RbErO2(0001) [R-3m] contacted by Al(110) [Fm-3m] by ML-r2SCAN+rVV10 with HSE06 band edges (remark: this method failed a lab check; 4f levels left out) → n-SBH 4.4 eV
Cmcm TiSi2(021) on Pbam PbZrO3(001) by ML-r2SCAN+rVV10 with HSE06 band edges (remark: this method failed a lab check) → n-SBH 0.6 eV
P63/mmc Cd(0001) on I41/a CaZnF4(101), fit 2 by ML-r2SCAN+rVV10 with HSE06 band edges (remark: this method failed a lab check) → n-SBH 2.3 eV
Te2SO7(110) [Pmn21] contacted by Fe(100) [Im-3m] by ML-r2SCAN+rVV10 with HSE06 band edges (remark: this method failed a lab check) → n-SBH 2.4 eV